Estimates for ideal, clean interfaces

Task: estimate the estimated r²SCAN+rVV10 result for Mn2Au(001) on LaSn3(100).
Answer: work of separation 2.76 J/m²

Task: estimate the estimated r²SCAN+rVV10 result for Fm-3m ThSe(100) on R3m KNO3(11-20) (remark: this method failed a lab check: work of separation).
Answer: work of separation 1.09 J/m²

Task: estimate the estimated r²SCAN+rVV10 result for an Ag(001)/In2O3(01−12) (corundum type) stack (remark: this method failed a lab check: a work of adhesion's change between two substrates).
Answer: work of separation 1.29 J/m²

Task: estimate the estimated r²SCAN+rVV10 result for Au(100) on NbO(110).
Answer: work of separation 2.28 J/m²

Q: What does estimated r²SCAN+rVV10 give for a Cd(0001)/wurtzite-structured BeO(10−10) stack (remark: this method failed a lab check: a work of adhesion's change between two substrates)?
A: The work of separation is 0.39 J/m².

Q: What does estimated r²SCAN+rVV10 give for LaRu2(111) on NaBiO3(0001) (remark: this method failed a lab check: work of separation)?
A: The work of separation is 5 J/m².

Task: estimate the estimated r²SCAN+rVV10 result for Pbcn FeAl3Si2(100) on P63/mmc Hf(10-10).
Answer: work of separation 3.69 J/m²

Q: What does estimated r²SCAN+rVV10 give for an Al(001)/rock salt-structured TiN(001) stack (remark: this method has passed no lab check, and failed one on pairs that react)?
A: The work of separation is 1.35 J/m².

Q: What does estimated r²SCAN+rVV10 give for P63/mmc Co(10-11) on C2/m Pt3Si(10-1)?
A: The work of separation is 3.83 J/m².

Q: What does estimated r²SCAN+rVV10 give for P21/m HfTe3(001) on P63/mmc Lu(10-10)?
A: The work of separation is 2.2 J/m².

Q: What does estimated r²SCAN+rVV10 give for Fm-3m Al(111) on F-43m CuI(100) (remark: this method failed a lab check: work of separation)?
A: The work of separation is 0.72 J/m².

Q: What does estimated r²SCAN+rVV10 give for Gd2BiO2(001) on CuPN2(101) (remark: this method failed a lab check: work of separation)?
A: The work of separation is 3.08 J/m².

Task: estimate the estimated r²SCAN+rVV10 result for P42/mnm RuO2(110) on Cc Ga2S3(010) (remark: this method failed a lab check: work of separation).
Answer: work of separation 0.74 J/m²

Task: estimate the estimated r²SCAN+rVV10 result for ZnSiO3(100) on WS2(0001).
Answer: work of separation 0.41 J/m²

Q: What does estimated r²SCAN+rVV10 give for CoAl(110) on YF3(111) (β-YF3 structure) (remark: this method failed a lab check: a work of adhesion's change between two substrates)?
A: The work of separation is 0.68 J/m².

Task: estimate the estimated r²SCAN+rVV10 result for Re(0001) on Li3N(11-20) (remark: this method failed a lab check: work of separation).
Answer: work of separation 2.79 J/m²

Task: estimate the estimated r²SCAN+rVV10 result for TiN(100) on LaZn5(10-10).
Answer: work of separation 1.28 J/m²

Q: What does estimated r²SCAN+rVV10 give for YZn(111) on α-W(111)?
A: The work of separation is 3.64 J/m².

Task: estimate the estimated r²SCAN+rVV10 result for CoAl(110) on Au(100).
Answer: work of separation 3.08 J/m²

Q: What does estimated r²SCAN+rVV10 give for Ni(111) on CaCd2As2(0001) (remark: this method failed a lab check: work of separation)?
A: The work of separation is 1.77 J/m².

Task: estimate the estimated r²SCAN+rVV10 result for NiSb(10-10) on RbDyO2(10-14) (remark: this method failed a lab check: work of separation).
Answer: work of separation 0.57 J/m²

Task: estimate the estimated r²SCAN+rVV10 result for Rh(111) on ZnSiO3(100) (remark: this method failed a lab check: work of separation).
Answer: work of separation 1.37 J/m²

Task: estimate the estimated r²SCAN+rVV10 result for a Sc(0001)/Co2Si-structured Ni2Si(101) stack (remark: this method has passed no lab check, and failed one on pairs that react).
Answer: work of separation 4.01 J/m²

Q: What does estimated r²SCAN+rVV10 give for Cr(110) on Sr-ended SrSnO3(010) (orthorhombic perovskite structure) (remark: this method failed a lab check: a work of adhesion's change between two substrates)?
A: The work of separation is 1.43 J/m².